Surrogate-model predictions

At the ML-HSE level, W migration by the interstitial mechanism in Si (Fd-3m) (diamond-cubic, charge +1) shows a migration barrier of 1.88 eV.

According to estimated r²SCAN, P_{i} migration in gallium mononitride (1+ charge state) has a migration barrier of 1.2 eV.

At the ML-predicted HSE level, the C–vacancy pair moving on the Ge sublattice in germanium (2+ charge state) shows a migration barrier of 2.11 eV.

At the estimated r²SCAN level, N_{i} migration in bixbyite scandium sesquioxide (Ia-3) (1- charge state) shows a migration barrier of 1.54 eV.